ScS2In5 in P4/mmm; ML-DFT-PBEsol; shear modulus: 17.2 GPa
Mn2GaRh2Se8 in Imm2; ML-DFT-r2SCAN; shear modulus: 26.8 GPa
Cs2 Mg2 Zn1 in P4/mmm; ML-DFT-r2SCAN; shear modulus: 5.8 GPa
C5 Mg1 Zr4 in R-3m; ML-DFT-r2SCAN; shear modulus: 125 GPa
Gd1 Ir2 Lu1 Pb2 Si2 in I-4; ML-DFT-r2SCAN; shear modulus: 43.5 GPa
Ba1 O8 P2 Th1 in P-4m2; ML-DFT-r2SCAN; shear modulus: 37.8 GPa
Ga24 Mg8 Pt21 Ru3 in P-4m2; ML-DFT-r2SCAN; shear modulus: 56 GPa
ZrPtCu4 in F-43m; ML-DFT-PBEsol; shear modulus: 79 GPa
Ge4 In1 Te4 in P3m1; ML-r2SCAN+rVV10; shear modulus: 16.4 GPa
Ac1 Br3 Nb2 Rh1 in P4/mmm; ML-r2SCAN+rVV10; shear modulus: 21.2 GPa
Ba2SrSn3Sb2Pd2 in P-4m2; ML-DFT-PBEsol; shear modulus: 20.0 GPa
Ca5 Mg2 Zn1 in Pbam; ML-DFT-r2SCAN; shear modulus: 11.3 GPa